Surrogate-model predictions

With estimated r2SCAN+rVV10, we obtain for Fd-3m LaMg2(100) on an Im-3m Cs(100) substrate a work of separation of 0.59 J/m². Calculations on the fluorite-type ThO2(110)–Mo(110) interface with estimated r2SCAN+rVV10 (remark: this method failed a lab check: a work of adhesion's change between two substrates) yield a work of separation of 1.36 J/m². With estimated r2SCAN+rVV10, we obtain for Fm-3m TiN(100) on P4/mmm FePt(101) a work of separation of 1.98 J/m². Calculations on Pm-3m FeCo(110) on P3221 SiO2(01-11) with estimated r2SCAN+rVV10 (remark: this method failed a lab check: work of separation) yield a work of separation of 2.02 J/m². With estimated r2SCAN+rVV10, we obtain for P63/mmc Co(10-11) on Fm-3m Co2FeAl(110) a work of separation of 4.92 J/m². With estimated r2SCAN+rVV10, we obtain for Cmcm Zr3AlN(001) on a P6_3/mmc V2GaC(0001) substrate a work of separation of 3.79 J/m². With estimated r2SCAN+rVV10, we obtain for Fm-3m PtIn2(111) on a P4/nmm LaOF(101) substrate (remark: this method failed a lab check: work of separation) a work of separation of 0.69 J/m². Calculations on P6_3/mmc Ti3SiC2(0001) on a P6_3/mmc Ti2GaN(0001) substrate with estimated r2SCAN+rVV10 yield a work of separation of 5.97 J/m². With estimated r2SCAN+rVV10, we obtain for P63/mmc Pm(0001) on Fm-3m MgO(100) (remark: this method failed a lab check: work of separation) a work of separation of 0.8 J/m². Calculations on P-3m1 Sc2C(0001) on a Fddd TiSi2(001) substrate with estimated r2SCAN+rVV10 yield a work of separation of 3.1 J/m². With estimated r2SCAN+rVV10, we obtain for P4/mbm Mo3B2(201) on Fm-3m DyH2(110) a work of separation of 2.42 J/m². With estimated r2SCAN+rVV10, we obtain for P4/nmm SrHCl(001) on a P6_3mc CdS(10-10) substrate a work of separation of 0.35 J/m². With estimated r2SCAN+rVV10, we obtain for F-43m TiPtGe(100) on a P6_3/mmc SrCuAs(10-10) substrate a work of separation of 1.61 J/m². Calculations on the N-terminated ε-Fe2N-type Ta2N(11−21)–Li(110) interface with estimated r2SCAN+rVV10 (remark: this method has passed no lab check, and failed one on pairs that react) yield a work of separation of 2.07 J/m². Calculations on P6/mmm SrPd5(0001) on an I4/mmm NbPd3(001) substrate with estimated r2SCAN+rVV10 yield a work of separation of 5.12 J/m². With estimated r2SCAN+rVV10, we obtain for P21/c Pd7Se2(001) on P63mc GaN(11-20) (remark: this method failed a lab check: work of separation) a work of separation of 1.8 J/m². Calculations on Fm-3m GeTe(100) on P2/c MgWO4(010) with estimated r2SCAN+rVV10 yield a work of separation of 0.28 J/m². With estimated r2SCAN+rVV10, we obtain for Pm-3m MgAu(111) on a P-3m1 Ta2C(10-10) substrate a work of separation of 3.39 J/m². With estimated r2SCAN+rVV10, we obtain for the Fe2P-type Pd2Si(10−11)–V(110) interface (remark: this method has passed no lab check, and failed one on pairs that react) a work of separation of 3.94 J/m². With estimated r2SCAN+rVV10, we obtain for P63/mmc Be(0001) on P42/mnm CoGa3(111) a work of separation of 2.23 J/m². With estimated r2SCAN+rVV10, we obtain for P6_3/mmc Be(10-11) on a Pm-3m CoAl(110) substrate a work of separation of 4.01 J/m². Calculations on P-62m Pt2Ge(10-11) on a P4_2/mnm RuIn3(001) substrate with estimated r2SCAN+rVV10 (remark: this method failed a lab check: work of separation) yield a work of separation of 2.48 J/m². Calculations on Fm-3m Ir(111) on a Pm-3n Mo3Ga(111) substrate with estimated r2SCAN+rVV10 yield a work of separation of 5.1 J/m². With estimated r2SCAN+rVV10, we obtain for R-3m PtCoO2(01-12) on an Imma BaPbO3(121) substrate (remark: this method failed a lab check: work of separation) a work of separation of 1.92 J/m². With estimated r2SCAN+rVV10, we obtain for P6/mmm LaCu2(0001) on Cmcm TiSi2(021) a work of separation of 2.97 J/m². With estimated r2SCAN+rVV10, we obtain for I4/mmm Pt2Si(112) on an I-43d Y2C3(110) substrate a work of separation of 2.83 J/m². Calculations on Pnma HfSi(210) on Pm-3m TmAu(110) with estimated r2SCAN+rVV10 yield a work of separation of 2.44 J/m². With estimated r2SCAN+rVV10, we obtain for the Al2O3(11−20) (corundum type)–CuAu(101) interface (remark: this method failed a lab check: a work of adhesion's change between two substrates) a work of separation of 1.23 J/m². Calculations on Pnma TcP3(100) on I41/a BaAu2O4(100) with estimated r2SCAN+rVV10 yield a work of separation of 3.17 J/m². With estimated r2SCAN+rVV10, we obtain for P6_3/mmc C(0001) on a Fm-3m BaTe(100) substrate (remark: this method failed a lab check: work of separation) a work of separation of 0.26 J/m². Calculations on P2_13 FeSi(100) on an I-43m Ca4Al6O13(100) substrate with estimated r2SCAN+rVV10 yield a work of separation of 1.4 J/m². Calculations on Pbcn V2C(110) on a Fm-3m NdSe(100) substrate with estimated r2SCAN+rVV10 yield a work of separation of 2.45 J/m².